Approximate values from a learned model.

We ran ML-HSE06 on a-As–Te–S (21 at.% As, 11 at.% Te and 68 at.% S) (remark: a learned potential made the glass) and found that its estimated electronic gap not counting tail states is 2.29 eV.
When Ba3Sc12Cu6Te22 (space group P63/mmc) is calculated with ML-r²SCAN, the intraband plasma frequency is 1.20 eV.
We ran ML-HSE06 on KAg2BiCl6 (space group R3) and found that its estimated energy band gap is 3.86 eV.
When a neutral S vacancy in Sc3RhS6 (space group C2/c) (S-rich) is calculated with ML-r2SCAN+rVV10, the energy of formation is 2.54 eV.
We ran ML-r²SCAN on the (112) face of TaNiGa (space group Pnma) and found that its workfunction is 4.62 eV.
When a ScP/AlGaN2(10-10) stack is calculated with ML-r2SCAN with HSE06 band edges (remark: this method failed a lab check), the electron barrier height is 1.90 eV.
We ran ML-r2SCAN with HSE06's shift on amorphous B50W50 oxide (remark: a learned potential made the glass; this method failed a lab check) and found that its estimated Tauc gap is 4.23 eV.
We ran ML-r²SCAN on a neutral Co vacancy in Mg2Co2LaZn5 (space group P4/mbm) (Co-rich) and found that its energy of formation is 0.23 eV.